Estimates, from a fitted model

Columns: ML-estimated total thermal conductivity [W/(m K)]; ML-estimated Debye temperature [kelvin]; ML-estimated volume per atom [Å³]
Ni3GeO4 is 9 520 10.26
BaTi3Cu8P7Co3 is 4.7 380 14.13
Ta2PdS5.4O0.6 is 6.8 240 18.89
K0.99Na0.01Cl is 5.1 230 31.1
Cr3Ga5Se12 is 2.1 240 23.7
Lu2AgBiBr2O4 is 1.1 210 18.13
V4Hf3Ni3 is 5.3 270 15.35
Cu2NiSb2 is 36 270 16.85